CrB–Si(001) interface, with Be segregated at the interface
functional: ML-r²SCAN with HSE06 band edges
remark: this method failed a lab check
n-type Schottky barrier height: 0.57 eV

amorphous Zr57B15Nb28
functional: ML-DFT (r2SCAN)
remark: a learned potential made the glass
ΔE_form: -0.01 eV atom⁻¹

rhombohedral Ga₃In₂O₆N (R3m), temperature: 300
functional: ML-DFT (r2SCAN)
mean κ_lat at room temperature with no phonon–isotope scattering (r2SCAN phonon BTE): 19.6 W m-1 K-1

tetragonal HgCdTe₂(100) [zincblende (110)] with a cubic RuGe(110) overlayer
functional: ML-r²SCAN+rVV10 with HSE06 band edges
valence band offset of RuGe with respect to HgCdTe₂: 0.62 eV

Y2Pt3Al5 (Cmmm)
functional: ML-DFT (r2SCAN)
electron-phonon resistivity at 300 K: 32.5 uOhm cm

monoclinic MgCu₂S₃ (Cc)
functional: ML-r²SCAN, quasi-harmonic to first order
mean linear thermal expansion coefficient at room temperature from r2SCAN: 7.7 ×10⁻⁶ K⁻¹

Co2B on Ge(111)
functional: ML-DFT (r2SCAN)
interfacial energy γ: 1.39 J/m²

F-43m ZnSe(110) on Fm-3m BaO(100)
functional: ML-r²SCAN+rVV10
remark: this method failed a lab check
ideal work of separation (W_sep): 0.47 J/m²

orthorhombic yttrium oxytungstate (P2₁2₁2₁), interstitial hydrogen
functional: ML-r²SCAN with HSE06 band edges
remark: further charges may be stable
(0/1+) level relative to the valence band maximum: 3.95 eV

rhombohedral Ag₆Pd₇ (R3̄m)
functional: ML-DFT (r2SCAN)
ħω_p: 4.68 eV

Ca2Pt3O8 (R-3m), (0001) surface, from the bulk band edges
functional: ML-DFT (r2SCAN)
ionization potential (IP): 3.07 eV

orthorhombic ZnSc₃Cu₂Y₃ (Amm2)
functional: ML-DFT (r2SCAN)
shear modulus: 25.1 GPa

PbTiO₃/KNb₀.₅Sb₀.₅O₃ heterojunction, pseudomorphic on SrTiO₃(001)
functional: an ML model of a dielectric-dependent hybrid + SOC
remark: this method failed a lab check
valence band offset of PbTiO₃ with respect to KNb₀.₅Sb₀.₅O₃: 1.61 eV

Pd (Fm-3m), (210) surface
functional: ML-DFT (r2SCAN)
vacuum work function: 4.96 eV

Fe38O39 (P-1), (010) surface
functional: ML-RPBE
E_ad of O using RPBE: 0.75 eV

Sr7Pd4 (C2/m), (11-1) surface
functional: ML-DFT (r2SCAN)
vacuum work function: 2.53 eV